C₁₆H₂₀I₄CdN₆O₈ (space group Cc) by ML-r²SCAN+rVV10 => transverse wave speed c_T 1.61 km s⁻¹
NiRh2Cu (space group I-4m2) by ML-DFT-r2SCAN => transverse wave speed c_T 2.99 km s⁻¹
TaNb₆Au intermetallic (space group Pm-3) by ML-DFT-r2SCAN => transverse wave speed c_T 2.59 km s⁻¹
SePdAuGe2 (space group P4/nmm) by ML-DFT-r2SCAN => transverse wave speed c_T 1.56 km s⁻¹
Y₅Cr₅Cu₃Ge₃ (yttrium chromium copper germanide) (space group Cmcm) by ML-DFT-r2SCAN => transverse wave speed c_T 2.93 km s⁻¹
AgCu₂SiS₄ (space group I-42m) by ML-DFT-r2SCAN => transverse wave speed c_T 2.32 km s⁻¹
Li₆Pr₃Ni₃Pt₂ intermetallic (space group F-43m) by ML-DFT-r2SCAN => transverse wave speed c_T 1.85 km s⁻¹
BaCrSi4O10 (space group P4/ncc) by ML-r²SCAN+U => transverse wave speed c_T 3.07 km s⁻¹
C₄Cl₆GeO₆ (space group P2₁/c) by ML-r²SCAN+rVV10 => transverse wave speed c_T 1.51 km s⁻¹
KLu(SO4)2 (space group R-3) by ML-DFT-r2SCAN => transverse wave speed c_T 2.29 km s⁻¹
HgSn₄ intermetallic (space group P6/mmm) by ML-DFT-r2SCAN => transverse wave speed c_T 1.25 km s⁻¹
Sc7BiS5 (space group Cmcm) by ML-DFT-r2SCAN => transverse wave speed c_T 3.27 km s⁻¹
BaCa₂AsBrO (space group I4/mmm) by ML-r²SCAN+rVV10 => transverse wave speed c_T 2.80 km s⁻¹
Pr₂TeSe₂ (space group Pnma) by ML-DFT-r2SCAN => transverse wave speed c_T 2.12 km s⁻¹
YGe₂P₂ (space group I4/mmm) by ML-DFT-r2SCAN => transverse wave speed c_T 2.55 km s⁻¹
Mn₇Al₉Ag₃ intermetallic (space group P-1) by ML-DFT-r2SCAN => transverse wave speed c_T 3.13 km s⁻¹